| Crystal | Space group | Functional | E_form [eV atom⁻¹] |
|---|---|---|---|
| cubic Ca₄Sb₆S₁₉ | No. 197 | ML-r2SCAN+rVV10 | -0.8 |